# A fitted model's guesses for materials that may not exist (not first-principles results)

Calculations on Ra3(PSe4)(PO4) (space group P-1) with ML-r2SCAN meta-GGA yield a static dielectric constant of 11.
Calculations on Sc4Ga3 (space group R-3) with ML-r2SCAN+rVV10 (remark: without LO-TO splitting) yield a highest zone-center phonon frequency of 244 cm⁻¹.
With ML-r2SCAN meta-GGA, we obtain for a Hf2Ga3/4H-SiC(000-1) Schottky junction an interface energy of 1.7 J/m².
Calculations on P6422 TaSi2(0001) on Fm-3m Li2O(111) with ML-r2SCAN+rVV10 with HSE06 band edges (remark: this method failed a lab check) yield an electron barrier of 3.1 eV.
Calculations on the potassium tantalate–BiLuO3 heterointerface, strained to SrSnO3 (001) with an ML model of a dielectric-dependent hybrid with spin–orbit coupling (remark: this method failed a lab check) yield an electron barrier from the first layer into the second of 0.9 eV.
With ML-r2SCAN meta-GGA, we obtain for TiCd2 (space group P42/nmc) a shear modulus of 32 GPa.
Calculations on tantalum disulfide/1L-PtTe2 with ML-r2SCAN+rVV10 with HSE06 band edges (remark: this method failed a lab check) yield an electron barrier of 1.1 eV.
Calculations on the Hg0.3125Zn0.5625Cd0.125S–Zn0.4375Cd0.1875Mg0.375S heterointerface, strained to In0.5625Al0.4375P (001) with ML-HSE06 with spin–orbit coupling (remark: this method failed a lab check) yield an electron barrier from the first layer into the second of 0.9 eV.
With ML-r2SCAN+rVV10 with HSE06 band edges, we obtain for hafnium nitride (100)/1L-GaTe (remark: this method failed a lab check) an electron barrier of 0.4 eV.
Calculations on ordered Ba0.75Sr0.25CaFeMoO6 (space group Cc) with ML-r2SCAN+U, with HSE06's ε∞ yield a static dielectric constant of 36.
Calculations on Yb migration by the vacancy mechanism in YbPt2Ag2 (space group I4/mmm) (path: the easiest) with ML-r2SCAN on a learned potential's paths yield a migration barrier of 2.2 eV.
With ML-r2SCAN meta-GGA, we obtain for YCu2Sb2 (space group C2/m) a plasma frequency of 3.3 eV.
Calculations on GdTa3O9 (space group C2/m) with ML-r2SCAN meta-GGA yield a formation energy of -3.3 eV per atom.
Calculations on La5Si3 on GaAs(110) with ML-r2SCAN with HSE06 band edges (remark: this method failed a lab check) yield an electron barrier of 0.6 eV.
Calculations on BeZn16Cd8Hg7S32 (space group P21/m) (temperature: 300) with ML-r2SCAN meta-GGA yield a mean lattice thermal conductivity with one isotope of each element at 300 K by the Boltzmann equation in r2SCAN of 1.6 W/(m K).
With ML-r2SCAN+rVV10, we obtain for Pnma Co2Si(001) on P63mc ZnS(0001)A [4H polytype] (remark: this method failed a lab check) a work of separation of 1.8 J/m².
With ML-r2SCAN meta-GGA, we obtain for the molybdenum–scandium anti-site defect pair in Sc6MoO12 (space group R-3) (charge: 0) an energy to exchange two nearby atoms of 1.1 eV.
Calculations on RbTlTe3 (10-10) (space group P-62m) with ML-r2SCAN meta-GGA yield a surface energy of 0.1 J/m².
With ML-HSE06 hybrid DFT, we obtain for ordered Mg0.2Zn0.8S (100) (space group Imm2) (from the bulk band edges) an ionization potential of 6.8 eV.
With ML-r2SCAN+U, we obtain for Cr3Mo9Rh8O48 (space group P21/c) a shear modulus of 35 GPa.
Calculations on the nickel–magnesium anti-site defect pair in MgNiN (space group P4/mmm) (charge: 0) with ML-r2SCAN meta-GGA yield an energy to exchange two nearby atoms of 2.5 eV.
With ML-r2SCAN+U, we obtain for PrNbOF3 (space group Pbam) a mean electron effective mass of 3 electron masses.
With ML-DFT (PBEsol), we obtain for Ta8N7 (space group Fm-3m) a resistivity at 300 K of 58 μΩ cm.
Calculations on Si-Al-O-N glass (cation ratio Si:Al = 79:21, N/(N+O) = 0.36) with ML-HSE06 hybrid DFT (remark: a learned potential made the glass) yield a predicted gap with tail states of 4.7 eV.
With ML-r2SCAN+rVV10 with HSE06 band edges, we obtain for silicon at the antimony position (SiSb) in SrLaSbTe (space group R3m) (remark: further charges may be stable) a transition level above valence band (0/-1) of 0.2 eV.
Calculations on CaGa12 (space group Im-3) with ML-r2SCAN meta-GGA yield a predicted band gap of 0.0 eV.
With ML-r2SCAN meta-GGA, we obtain for ordered LiMg0.5Hg0.375Cd0.125P (space group P-4) an electronic permittivity by r2SCAN of 9.
Calculations on dilute-limit Sc incorporation in Nb (niobium) with ML-r2SCAN meta-GGA yield a heat of solution from its element of 0.6 eV.
With ML-r2SCAN+rVV10 with HSE06 band edges, we obtain for aluminum diboride (10-11) deposited on aluminum antimonide (110) (remark: this method failed a lab check) an electron barrier of 0.9 eV.
With ML-r2SCAN meta-GGA, we obtain for CaAgF5 (010) (space group P-1) an ionization potential of 8.9 eV.
Calculations on PtSiP4 (001) (space group P21/c) with ML-r2SCAN meta-GGA yield a surface energy of 1.1 J/m².
Calculations on nitrogen at the antimony position (NSb) in CdSnSbP (space group Cc) with ML-r2SCAN+rVV10 with HSE06 band edges (remark: further charges may be stable) yield a transition level above valence band (0/-1) of 0.6 eV.